formula, symmetry, theory, electrical resistivity at 300 K [μΩ cm]
PtAg2Au, C2/m, ML-r2SCAN meta-GGA, 3.40
tetragonal molybdenum monocarbide, #141, ML-r2SCAN meta-GGA, 15.2
triclinic Ta4Nb5W2, #2, ML-r2SCAN meta-GGA, 18.9
hexagonal PrCu2Al3, #191, ML-r2SCAN meta-GGA, 15.4
tetragonal V2Bi2Pt3Se6, #123, ML-r2SCAN meta-GGA, 61
cubic In10B5Pd3S24, #216, ML-DFT (PBEsol), 168
orthorhombic Cs2ScSe3, #63, ML-r2SCAN meta-GGA, 77
Cu5Ni6PS11, P3m1, ML-r2SCAN meta-GGA, 63
Y3Zr2Al14Ni5, C2/c, ML-DFT (PBEsol), 32.4
orthorhombic YFe6Al6, #71, ML-PBEsol+SOC, 40.4
tetragonal Fe2Co3, #139, ML-DFT (PBEsol), 2.35
orthorhombic U3Al11, #71, ML-r2SCAN meta-GGA, 59
hexagonal K2Li4Mg5Ga, #194, ML-r2SCAN meta-GGA, 22.7
rhombohedral CsGa7, #166, ML-r2SCAN meta-GGA, 91
orthorhombic Y2MnBBi, #35, ML-r2SCAN meta-GGA, 93
V7Ru5, Cmmm, ML-r2SCAN meta-GGA, 31.2